About these data: all values are estimated by a machine-learned model of the named method and are neither calculated nor measured. Some random noise has been added.

Q: What is the ML-HSE06 incremental binding energy (separate cluster and interstitial minus the combined complex, all neutral) for an interstitial Hf atom added to a vacancy with one Se on neighbouring lattice sites in silicon? A: 3.4 eV.
For the nearest-neighbour configuration of one Au atom in place of a host Ge atom and W occupying one Ge site in SiGe, ordered as zinc blende (the real alloy is random), we find the ML-HSE06 association energy (energy released on pairing, with all species neutral) to be 0.20 eV.
The defect binding energy (pair and separate parts all uncharged, positive means bound) that ML-HSE06 assigns to H on the Si sublattice directly beside Zr at an interstitial site in SiGe, ordered as zinc blende (the real alloy is random) is about 2.6 eV.
The pairwise binding energy obtained with ML-HSE06 for interstitial Co immediately neighbouring one Na atom in an interstitial position in silicon (remark: all defects neutral) is 1.2 eV.
The pair binding energy (energy of the isolated neutral defects minus that of the neutral pair) obtained with ML-HSE06 for SiGe, ordered as zinc blende (the real alloy is random) with the Sn-on-Si substitution sitting right next to vanadium on the Si sublattice is 0.4 eV.
Modelling the nearest-neighbour configuration of one W atom in place of a host Ge atom and the Ru interstitial in SiGe (remark: all defects neutral) with ML-HSE06, one finds that the defect-defect binding energy is 2.2 eV.
What does ML-HSE06 give for the interstitial-to-cluster binding energy of an interstitial Mn atom added to the Ga2V complex in Si (Fd-3m) (remark: all defects neutral)? 2.0 eV.
For a single Sb3BiV defect in silicon (remark: all defects neutral), the ML-HSE06 total vacancy-dopant binding energy is 6.4 eV.
The ML-HSE06 data give the stepwise interstitial binding energy for one Zn atom in an interstitial position held at a vacancy with four Be on neighbouring lattice sites in Si (Fd-3m) (remark: all defects neutral) as 3.01 eV.
As for one F atom in place of a host Si atom paired with S at an interstitial site at nearest-neighbour distance in Si, the neutral-pair binding energy with ML-HSE06 comes out at 3.9 eV.
The ML-HSE06 functional places the incremental binding energy (separate cluster and interstitial minus the combined complex, all neutral) for an interstitial Ag atom added to the InV cluster in silicon at about 4.0 eV.
Using ML-HSE06, we find that the defect-pair binding energy for an extra vanadium atom between lattice sites next to Cu on a host lattice site in germanium (remark: all defects neutral) is 2.36 eV.
Question: For Ge (Fd-3m) containing the Ru_i defect attached to a vacancy decorated with one Zn on adjacent substitutional sites, what is the trapping energy (energy released when the neutral cluster binds one more neutral interstitial) in ML-HSE06? Answer: 3.2 eV.
Based on ML-HSE06, the total association energy (energy released when the vacancy and all dopants come together, all species neutral) for the dopant-decorated vacancy SSb3V in germanium is estimated at 6.72 eV.
When interstitial Ta bound to a complex of one vacancy and one Se on adjoining lattice sites in germanium is treated with ML-HSE06, the incremental binding energy (separate cluster and interstitial minus the combined complex, all neutral) is 2.63 eV.
The ML-HSE06 result for the pair binding strength (energy by which the neutral pair lies below its separate neutral constituents) of Si containing Sr at a site normally held by Si and one Ba atom in place of a host Si atom as nearest neighbours is 2.2 eV.
Note that the ML-HSE06 neutral-pair binding energy for Y substituting for Si as a nearest neighbour of W on the Si sublattice in silicon is 3.22 eV.
Here the pair binding energy for SiGe containing B at an interstitial site and Ca at a site normally held by Si as nearest neighbours (remark: all defects neutral) is given by ML-HSE06 as 3.9 eV.
